Surrogate-model predictions

| crystal | symmetry | system | theory | result |
|---|---|---|---|---|
| α-Al2O3 | R-3c | complex of the B-on-Al substitution and an interstitial Cu atom at nearest-neighbour separation | ML-estimated HSE06 | complex binding energy, B_Al(-1) + Cu_i(+1) → B_Al–Cu_i(0) 2.34 eV |
| polar orthorhombic HfO2 | - | first-neighbour pair formed by substitutional W on the Hf site and substitutional Si on the Hf site | ML-predicted HSE06 | pair binding energy at total charge +2 0.74 eV |
| monoclinic Ga2O3 | - | Zr on Ga's site next to interstitial N | estimated HSE06 | complex binding energy, Zr_Ga(+1) + N_i(-1) → Zr_Ga–N_i(0) 1.06 eV |
| bixbyite In2O3 | - | lithium at an indium site next to substitutional sodium on the indium sublattice | ML-HSE06 | pair binding energy (Li_In(-1) + Na_In(-2) → Li_In–Na_In(-3)) -0.14 eV |
| diamond cubic Si | Fd-3m | nearest-neighbour configuration of Be occupying one Si site and the Co_i defect | estimated HSE06 | binding energy evaluated at the conduction band's bottom 1.1 eV |
| 4H-SiC | - | titanium in place of one silicon atom beside an oxygen atom occupying a silicon site | estimated HSE06 | binding energy for O_Si(+1) + Ti_Si(0) → O_Si–Ti_Si(+1) 0.53 eV |
| wurtzite ZnO | - | Mn on Zn's site next to interstitial Ni | ML-estimated HSE06 | binding energy at E_F = mid-gap 0.47 eV |
| rutile SnO2 | P42/mnm | silicon on the tin site next to a nitrogen interstitial | ML-estimated HSE06 | binding energy with pair and constituents neutral 0.82 eV |
| zinc-blende SiGe | - | Fe on Ge's site next to interstitial Fe, an ordered alloy | surrogate HSE06 | binding energy for all-neutral constituents 0.46 eV |
| wurtzite GaN | P63mc | Ag at a site normally held by Ga immediately neighbouring the Li_i defect | estimated HSE06 | binding energy of the complex formed via Ag_Ga(0) + Li_i(+1) → Ag_Ga–Li_i(+1) 0.38 eV |
| quartz (SiO2) | P3221 | Ge on Si's site next to Nb on Si's site | surrogate HSE06 | binding energy for E_F pinned at the conduction band's bottom 0.03 eV |
| 2H-MoS2 | P63/mmc | complex of a Ba_Mo substitution and W in place of one Mo atom | ML-predicted HSE06 | binding energy of the neutral pair 0.15 eV |